Learned estimates of DFT results for real and hypothetical materials (not simulated directly)

We ran ML-r²SCAN with hybrid band edges on the a-Y₀.₆Al₀.₄O₁.₅–GaN interface (remark: a learned potential made the glass; this method failed a lab check) and found that its electron barrier from GaN into Y₀.₆Al₀.₄O₁.₅ is 1.79 eV.

We ran ML-r²SCAN+rVV10 on amorphous (Ga₂O₃)₀.₃₁₆(GeO₂)₀.₃₉₅(MgO)₀.₂₈₉ (remark: a learned potential made the glass) and found that its formation energy E_f is -2.09 eV per atom.

When the (11-20) surface of Gd2In (P63/mmc) is calculated with an ML model of the study of adsorption in HSE06 (starting from r²SCAN+rVV10's structures), the ΔE_O* (HSE06) is -3.21 eV.

When Pt3Sn(111) on Sn-ended CaSnO3(010) (orthorhombic perovskite structure) is calculated with ML-r²SCAN+rVV10 (remark: this method failed a lab check), the work of separation is 1.69 J/m².

We ran ML-r²SCAN+rVV10 on amorphous (GeO₂)₀.₅₈₂(In₂O₃)₀.₂₆₆(WO₃)₀.₁₅₂ (remark: a learned potential made the glass) and found that its formation energy E_f is -1.82 eV per atom.

We ran ML-r²SCAN on a (001) slab of GaRu₄Ti₃ (Pmmm) and found that its electron work function is 4.40 eV.

We ran ML-DD-RSH-CAM on a vacancy on the fluorine sublattice in Hg₃CaF₈ (Pm-3m) (remark: further charges may be stable) and found that its (1+/0) defect level above the top of the valence band is 5.34 eV.

When DySc₃Nb₆Ge₅₆Ir₂ (F-43m) is calculated with ML-r²SCAN, the resistivity ρ at 300 K is 156 μΩ cm.

When a (11-20) slab of W₃Mn₃B₈ (P3m1) is calculated with an ML model of the study of adsorption in HSE06 (starting from r²SCAN+rVV10's structures), the E_ads of CO (HSE06) is -1.73 eV.

When a neutral vacancy on the nitrogen sublattice in ZrMgN₂ (P3m1) (N-rich limit) is calculated with ML-r²SCAN, the formation energy is 4.12 eV.

When Sn₇Cd₄GeSb₈ (Cmmm) is calculated with ML-r²SCAN+rVV10, the bulk modulus is 52 GPa.

When CoB(001)/VN(100) is calculated with ML-r²SCAN+rVV10 (remark: this method failed a lab check), the work of separation is 2.80 J/m².

We ran ML-r²SCAN on Al₅Mn₆V (Immm) and found that its bulk modulus is 95 GPa.

We ran an ML model of a dielectric-dependent hybrid + spin-orbit coupling on the interface of CaGeO₃ with YInO₃, coherently strained to (001)-oriented Ba₀.₅Sr₀.₅TiO₃ (remark: this method failed a lab check) and found that its hole barrier from CaGeO₃ into YInO₃ is -0.35 eV.

We ran an ML model of a dielectric-dependent hybrid + spin-orbit coupling on PbTi0.25Ge0.75O3/KNb0.5Sb0.5O3 on NdGaO3(001) (remark: this method failed a lab check) and found that its electron barrier from PbTi₀.₂₅Ge₀.₇₅O₃ into KNb₀.₅Sb₀.₅O₃ is 0.90 eV.

We ran ML-HSE06 + spin-orbit coupling on the interface of Si₀.₆₂₅Ge₀.₂₅Sn₀.₁₂₅ with GaAs, coherently strained to (110)-oriented Ge (remark: this method failed a lab check) and found that its electron barrier from Si₀.₆₂₅Ge₀.₂₅Sn₀.₁₂₅ into GaAs is 0.19 eV.